crystal; symmetry; method; spectral position of the reflectivity minimum [nm]
Sc3AsSe2; Immm; ML-r2SCAN+rVV10; 664
BaPd4Sn12; I4/mmm; ML-DFT (r2SCAN); 619